All results below come from a machine-learned surrogate that estimates what the named method would give; none is a calculation or measurement. Some random noise has been added.

In ML-HSE06, the total neutral-cluster binding energy associated with the Sb3InV cluster in Si (Fd-3m) is 6.3 eV.
ML-HSE06 puts the pair binding energy (energy of the isolated neutral defects minus that of the neutral pair) for P substituting for Si with Y on the Si sublattice as its nearest neighbour in Si (Fd-3m) at 2.3 eV.
We report the ML-HSE06 pair dissociation energy (energy needed to split the neutral pair into isolated neutral defects) for interstitial Cl and a single Cl interstitial side by side in silicon as 0.8 eV.
The ML-r2SCAN functional places the dopant segregation energy (positive if the dopant prefers the semiconductor interior to every interface site) for Mg on a host lattice site at the buried interface of BaSi6 (relaxed from COD 8103027)-covered Si(001) (remark: an idealized interface) at about -2.4 eV.
According to ML-HSE06, the interstitial trapping energy for Si (Fd-3m) containing an interstitial Cl atom attached to a vacancy with one B on neighbouring lattice sites (remark: all defects neutral) equals about 4.5 eV.
Here the segregation energy per dopant atom for the Zn_Si substitutional defect at the Si(001) face beneath a layer of Cu3Se2 (remark: an idealized interface) is given by ML-r2SCAN as about -1.3 eV.
The value we adopt for the ML-HSE06 neutral complex binding energy of In0.5Ga0.5As, with In and Ga in alternate (001) planes (the real alloy is mostly random) with the Cr interstitial sitting right next to Sb on the Ga sublattice is 0.68 eV.
For a system consisting of Ru(0001) deposited over Si at a dose of 9.4e14 cm^-2 on Pd2Si(11-21) (Fe2P structure) (remark: not checked against measurements), the ML-r2SCAN separation energy per unit area (after relaxation, impurity kept on the side that minimizes the energy) is about 2.7 J/m2.
Result for Te occupying one As site adjacent to H at an interstitial site in BAs (F-43m), ML-HSE06 level, neutral-pair binding energy: 0.2 eV.
ML-r2SCAN+rVV10 puts the relaxed work of adhesion for the Mo(110)-on-β-YF3-type YF3(010) interface carrying 6.0 atoms/nm² of O (remark: this method failed a lab check: a work of adhesion's change between two substrates) at 0.8 J/m².
For the bulk-to-interface transfer energy (dopant energy at the best interface site minus that in the semiconductor) for a substitutional Ga atom at the interface that Ge(001) forms with Yb3Ge5 (AlB2 type with ordered vacancies) (remark: an idealized interface), the ML-r2SCAN value is about -0.96 eV.
In the case of an extra vanadium atom between lattice sites and the N vacancy in adjacent positions in the Si3N4 lattice, the pair binding energy (energy of the isolated neutral defects minus that of the neutral pair) from ML-HSE06 is 3.6 eV.
Within ML-HSE06, the incremental binding energy (separate cluster and interstitial minus the combined complex, all neutral) for the dopant-decorated vacancy Ga2V in silicon after capturing Ta at an interstitial site comes to 2.37 eV.
Question: For the nearest-neighbour pair of a single Ta interstitial and Sb substituting for Si in SiGe, ordered as zinc blende (the real alloy is random), what is the neutral complex binding energy in ML-HSE06? Answer: 0.35 eV.
